Estimated by a model fitted to DFT

Q: What does ML-HSE06 give for diffusing Pd interstitials, q = 0 in orthorhombic YF3?
A: The migration barrier is 0.78 eV.

Task: estimate the ML-estimated r2SCAN result for the interstitial Fe atom with charge +3 in Hf0.5Zr0.5O2 in hafnia's polar orthorhombic form, with Hf and Zr in alternate (001) planes.
Answer: long-range migration barrier 2.52 eV